Surrogate-model predictions (not calculations).

[ML-DFT-r2SCAN] Ca2HfTiRh4O12 in Cm, #8: band strength A of the most intense IR absorption = 2294 km/mol